Neural-network predictions for real and hypothetical materials (not simulated directly).

When Pt (100) (Fm-3m) on a La (0001) (P6_3/mmc) substrate is calculated with ML-r2SCAN+rVV10 (remark: this method failed a lab check), the work of separation (WoS) is 4.84 J m-2.